Machine-learning estimates for known or invented materials:

At the ML model of the study of adsorption in HSE06+D4 (starting from r2SCAN's structures) level, a hexagonal AgS2Y(10-10) slab in P63mc shows an adsorption energy of CO by HSE06+D4 of -0.5 eV.
According to ML-DFT (r2SCAN), a cubic CMo3Re2(100) slab in P4132 has an adsorption energy of N by r2SCAN of -2.0 eV.
According to an ML model of the study of adsorption in HSE06+D4 (starting from r2SCAN+rVV10's structures), a tetragonal LaSnTe(110) slab in P4/nmm has an adsorption energy of S by HSE06+D4 of -1.5 eV.
According to an ML model of the study of adsorption in HSE06+D4 (starting from r2SCAN's structures), a cubic BaCu3S3(210) slab in Pm-3n has an adsorption energy of Cl by HSE06+D4 of -0.8 eV.
At the ML-DFT (r2SCAN) level, a tetragonal Fe2GeSe(110) slab in I-42d shows an adsorption energy of F by r2SCAN of -0.6 eV.
At the ML-DFT (r2SCAN) level, a tetragonal BrInTi(001) slab in P4/nmm shows an adsorption energy of CO by r2SCAN of -0.1 eV.
At the ML-RPBE level, an orthorhombic Co5SbSn(010) slab in Cmcm shows an adsorption energy of O by RPBE of 1.2 eV.
According to an ML model of the study of adsorption in HSE06 (starting from r2SCAN's structures), a tetragonal Mg3Ru(112) slab in I4/mmm has an adsorption energy of S by HSE06 of -2.3 eV.
According to ML-RPBE, an orthorhombic Ce6Ga2Y(100) slab in Immm has an adsorption energy of H by RPBE of -0.8 eV.
According to ML-DFT (r2SCAN), a monoclinic Au3HgSr2(401) slab in Cm has an adsorption energy of NH3 by r2SCAN of -0.8 eV.
At the ML model of the study of adsorption in HSE06 (starting from r2SCAN's structures) level, the (211) surface of YGe2 in I222 shows an adsorption energy of S by HSE06 of -1.5 eV.
At the ML-DFT (r2SCAN) level, the (001) surface of LiNi4Ag7 in P4mm shows an adsorption energy of F by r2SCAN of -0.7 eV.
According to ML-RPBE, an orthorhombic BaGePd2(011) slab in Pmmn has an adsorption energy of C by RPBE of 3.3 eV.
At the ML-RPBE level, a hexagonal Al6Ga2Si(10-10) slab in P-62m shows an adsorption energy of H by RPBE of 0.0 eV.
According to an ML model of the study of adsorption in HSE06 (starting from r2SCAN's structures), a tetragonal O4SnZn2(001) slab in I41/amd has an adsorption energy of H by HSE06 of -0.4 eV.
According to an ML model of the study of adsorption in HSE06 (starting from r2SCAN's structures), a tetragonal AuGe2Ni2(001) slab in P4/nmm has an adsorption energy of H by HSE06 of 0.2 eV.
At the ML model of the study of adsorption in HSE06 (starting from r2SCAN's structures) level, a tetragonal AlInSc2(110) slab in I4/mmm shows an adsorption energy of H by HSE06 of -0.6 eV.
According to an ML model of the study of adsorption in HSE06+D4 (starting from r2SCAN's structures), a monoclinic O10P2TeZn3(010) slab in P21/c has an adsorption energy of OH by HSE06+D4 of 2.1 eV.
According to ML-RPBE, a tetragonal AsLa2Ni4Sb3(114) slab in P-4m2 has an adsorption energy of H by RPBE of -0.3 eV.
According to ML-RPBE, a monoclinic Co2La3Ni4(203) slab in C2/m has an adsorption energy of CO by RPBE of -1.8 eV.
According to ML-RPBE, a rhombohedral Al3MnZn4(01-18) slab in R-3m has an adsorption energy of N by RPBE of -0.3 eV.
According to an ML model of the study of adsorption in HSE06+D4 (starting from r2SCAN's structures), an orthorhombic Ge2NbO6(001) slab in Cmcm has an adsorption energy of CO by HSE06+D4 of -0.4 eV.
According to ML-RPBE, an orthorhombic CuO5V2(001) slab in Pnma has an adsorption energy of N by RPBE of 2.1 eV.
According to an ML model of the study of adsorption in HSE06+D4 (starting from r2SCAN's structures), a triclinic GaO4Ta(010) slab in P1 has an adsorption energy of H by HSE06+D4 of 0.2 eV.
According to ML-RPBE, a tetragonal Cu5Fe4(301) slab in I4/mmm has an adsorption energy of S by RPBE of -1.8 eV.
At the ML model of the study of adsorption in HSE06 (starting from r2SCAN's structures) level, a monoclinic O7Sm2Ti2(001) slab in C2/m shows an adsorption energy of H by HSE06 of 0.9 eV.
At the ML-DFT (r2SCAN) level, the (100) surface of CeY3B in Pm-3m shows an adsorption energy of CO by r2SCAN of -3.6 eV.
According to ML-DFT (r2SCAN), the (10-2) surface of BaIn2As2 in P21/c has an adsorption energy of H2O by r2SCAN of -0.7 eV.
According to an ML model of the study of adsorption in HSE06+D4 (starting from r2SCAN+rVV10's structures), a cubic LaTe(100) slab in Fm-3m has an adsorption energy of O by HSE06+D4 of -1.1 eV.
According to ML-RPBE, the (100) surface of Sc7VAgSb8 in Fm-3m has an adsorption energy of H by RPBE of 0.4 eV.
According to ML-RPBE, a monoclinic AgCsO6P2(012) slab in P21/c has an adsorption energy of O by RPBE of 3.1 eV.
At the ML-RPBE level, a tetragonal As2Ni7Sn(103) slab in I4/mmm shows an adsorption energy of CO by RPBE of -1.7 eV.